{"formula": "SnAg8Ca3", "sg": "R3m", "xc": "ML-r²SCAN", "estimated band gap [eV]": 0.00}
{"formula": "Ni3W on amorphous ZrO2", "xc": "ML-r²SCAN", "remark": "a learned potential made the glass", "work of separation with slabs frozen at the interface geometry [J/m2]": 2.05}
{"formula": "Zn4Be4RbKP6", "sg": "P21", "case": "temperature: 300", "xc": "ML-r2SCAN+rVV10", "lattice contribution to the thermal conductivity at room temperature (directional average, single isotope per element, r2SCAN + BTE) [W/m·K]": 2.94}
{"formula": "ordered Mg0.25Hg0.75S", "sg": "P-43m", "case": "sulfur self-interstitial (S_i)", "xc": "ML-HSE06", "remark": "further charges may be stable", "(+1/0) donor level above the valence band [eV]": 0.67}
{"formula": "MoMn2SrRa4O12", "sg": "C2221", "xc": "ML-r2SCAN+U and HSE06", "clamped-ion dielectric permittivity ε(∞)": 4.44}
{"formula": "amorphous Sn-Hf-Ga-In-O (cation ratio Sn:Hf:Ga:In = 56:19:19:6)", "xc": "ML-r2SCAN+rVV10", "remark": "a learned potential made the glass", "elastic modulus [GPa]": 132}
{"formula": "zinc diarsenide", "sg": "P21/c", "case": "phosphorus replacing arsenic (P_As)", "xc": "ML-r2SCAN with HSE06 band edges", "remark": "further charges may be stable", "(0/-1) acceptor level above the valence band [eV]": 1.03}
{"formula": "P63/mmc NbSe2(0001) on I41/amd BaCu2O2(100)", "xc": "ML-r2SCAN+rVV10", "remark": "this method failed a lab check", "work of separation (WoS) [J/m2]": 0.83}
{"formula": "film of orthorhombic PdF4(100) on rhombohedral AgScO2(01-12), coincidence cell 2", "xc": "ML-r2SCAN+rVV10 with HSE06 band edges", "VBO (PdF4 relative to AgScO2) [eV]": -1.20}
{"formula": "interface between CuAu(101) and Ti-terminated Ti2AlN(0001)", "xc": "ML-r2SCAN+rVV10", "remark": "this method failed a lab check", "interfacial cleavage energy [J/m2]": 4.30}
{"formula": "Ca3SbN", "sg": "Pm-3m", "case": "neutral N vacancy, N-rich", "xc": "ML-r2SCAN+rVV10", "defect formation enthalpy ΔHf [eV]": 3.47}
{"formula": "K3LiTi2Hg2O8", "sg": "Cmc21", "xc": "ML-TASK", "estimated band gap [eV]": 3.29}
{"formula": "LaIr5 on β-Ga2O3(-201)", "xc": "ML-r2SCAN with HSE06 band edges", "remark": "this method failed a lab check", "n-SBH [eV]": 0.25}
{"formula": "amorphous AlGaO3 on Ge", "xc": "ML-r2SCAN with hybrid band edges", "remark": "a learned potential made the glass; this method failed a lab check", "electron injection barrier [eV]": 1.29}
{"formula": "W", "sg": "Im-3m", "case": "dilute In solute", "xc": "ML-r²SCAN", "enthalpy of solution from the pure element [eV]": 1.98}
{"formula": "Ta5B6 on ZnO(000-1)", "xc": "ML-r²SCAN", "specific interface energy γi [J/m2]": -0.28}